Estimates, from a fitted model

For each compound: ML-estimated characteristic Debye temperature [kelvin]; ML-estimated average volume per atom [Å³]; ML-estimated highest zone-centre phonon frequency [cm^-1]; ML-estimated ΔH_f [eV/atom]
CeFeSi₃ (P6₃/mmc, no. 194) | 423, 16.60, 440, -0.61
Ti₀.₃Lu₀.₇B₁.₉₇ | 713, 10.35, 840, -0.9
NdIrSi₃ | 379, 17.44, 420, -0.8
Ni₁₃Si₈P₃ | 444, 11.70, 460, -0.53
TaIr₂Ge₂ (Cc, no. 9) | 219, 15.54, 300, -0.41
CdAs3 | 207, 23.9, 270, -0.04
Ti₂Co₁₂Si₇ | 541, 11.54, 460, -0.57
CsGeSN | 193, 24.8, 920, -0.69
Yb₆Nd₂₃ | 148, 35.8, 120, -0.03
Ir₃P₂ | 284, 14.01, 470, -0.51
Mn₂.₁₅PtBa₄B₂ | 162, 27.6, 460, -0.33
HfAl₁.₅₄Cu₀.₄₆ | 396, 16.80, 450, -0.49
Mg₂Rh₁₂As₇ | 293, 14.88, 330, -0.56
RbAlFeHP2O9 | 460, 12.52, 1800, -2.5
TaGeCu₄ | 310, 13.07, 290, -0.11
Nb4LiS8 | 315, 18.67, 450, -1.3
Mo4Er2Sn3N3 (C2/c) | 319, 15.95, 520, -0.63
FeRh₂S₂ | 342, 14.72, 400, -0.44
Mn₆Mo₆C | 424, 12.89, 500, -0.08
Mn0.6Mg0.4Bi | 160, 26.0, 200, -0.14
Ba₀.₉₂Sn₃.₉Ni₄Sb₈.₁ | 263, 23.6, 210, -0.32
CoGe4 | 363, 16.35, 270, -0.09
LaNi₂P₁.₁Ge₀.₉ | 377, 16.27, 310, -0.9
Pb1.68Sb0.32Pd | 161, 23.5, 150, -0.30
TlPt | 188, 20.8, 140, -0.19
Rh₁₅C₂S₁₅ (Pm3̄m, no. 221) | 334, 15.22, 700, -0.39
AlVBi | 244, 20.3, 350, -0.09
BaHf2Bi2 | 166, 29.1, 170, -0.58
Bi₁.₇₆Pb₀.₂₄Pd | 155, 24.7, 150, -0.23
NdV₂Sn₂C | 311, 17.73, 520, -0.50
Ni₄Sb₈.₇Ge₃.₃ | 251, 21.3, 250, -0.21
NaNd | 162, 37.4, 140, 0.05